Calculated results with some random noise added

Crystal  Space group  System  Theory  Remark  Result
zinc-blende GaP  -  1NN complex of a vacant Ga site with one N atom in place of a host P atom  approximate HSE06  N_P–v_Ga(+1) can rearrange into a lower defect; the host may rearrange around N_P–v_Ga(+1); N_P–v_Ga can rearrange into a lower defect; at or just beyond a band edge in HSE06  transition level above valence band (+1/0) -0.35 eV
HfZrO4  Pc  V_O vacancy beside lanthanum in place of one hafnium atom, an ordered alloy  approximate HSE06  -  location of ε(0/-1) above the valence band edge 4.4 eV
zircon (ZrSiO4)  -  lanthanum substituting for zirconium paired with a N_O substitution  approximate HSE06  La_Zr–N_O(+5) may not be converged; La_Zr–N_O(+4) may not be converged; the host may rearrange around La_Zr–N_O(+4); the host may rearrange around La_Zr–N_O(+5)  (+5/+4) level measured from the valence band maximum -0.13 eV
Si2N2O  Cmc21  C_N substitution next to O substituting for N  approximate HSE06  C_N–O_N(0) has rearranged away from the named sites  transition level for +1/0 relative to the VBM 1.28 eV
α-Al2O3  R-3c  fluorine in place of one oxygen atom paired with substitutional nitrogen on the oxygen sublattice  approximate HSE06  F_O–N_O(+4) may not be converged; the host may rearrange around F_O–N_O(+4)  location of ε(+4/+3) above the valence band edge 0.93 eV
monoclinic ZrO2  -  complex of calcium substituting for zirconium and a hydrogen atom at an interstitial site  approximate HSE06  the host may rearrange around Ca_Zr–H_i(+1)  (+1/-1) level measured from the valence band maximum 1.47 eV
bixbyite Y2O3  -  Hf_Y-Zr_Y complex  approximate HSE06  -  0/-1 ionization level above the VBM 5.47 eV
InGaZnO4  P2/m  F on O's site next to W on In's site, an ordered alloy  approximate HSE06  F_O–W_In(+4) may not be converged  ε(+4/+3) − E_V 2.09 eV
CaF2  Fm-3m  F vacancy  approximate HSE06  -  energy of the +1/0 transition above the valence band top 7.77 eV
4H-SiC  -  C monovacancy as a nearest neighbour of an empty C lattice site  approximate HSE06  -  0/-1 thermodynamic level (from VBM) 2.62 eV
zinc-blende GaSb  -  Ga vacancy in the first coordination shell of one Si atom in place of a host Sb atom  approximate HSE06  Si_Sb–v_Ga can rearrange into a lower defect  ε(-2/-3) − E_V 1.01 eV
wurtzite BeO  -  substitutional Li on the Be site and F at a site normally held by O on neighbouring sites  approximate HSE06  -  ε(+1/0) above the valence band maximum 0.2 eV
beta-Si3N4  P63/m  Hf_Si-Si_N pair  approximate HSE06  some electrons of Hf_Si–Si_N(-3) may be the host's own  -2/-3 ionization level above the VBM 4.9 eV
diamond  -  nearest-neighbor pair of a H_i interstitial and arsenic replacing a carbon atom  approximate HSE06  -  ε(+1/0) − E_V 2.51 eV
wurtzite AlN  -  cadmium on the aluminum site  approximate HSE06  -  transition level above valence band (0/-1) 1.24 eV
HfSiO4  I41/amd  O vacancy beside substitutional N on the O sublattice  approximate HSE06  the host may rearrange around N_O–v_O(+7); N_O–v_O(+7) may not be converged; the host may rearrange around N_O–v_O(+6); N_O–v_O(+6) may not be converged  thermodynamic +7/+6 level above the valence band 0.43 eV
hexagonal La2O3  -  vacant O site  approximate HSE06  -  +1/0 level, VBM-referenced 4.19 eV
low quartz (SiO2)  -  1NN complex of the H interstitial with the As_Si substitutional defect  approximate HSE06  -  0/-2 level relative to the VBM 7.21 eV
diamond cubic Si  -  S_Si substitution beside substitutional Pt on the Si sublattice  approximate HSE06  -  transition level for +2/+1 relative to the VBM 0.34 eV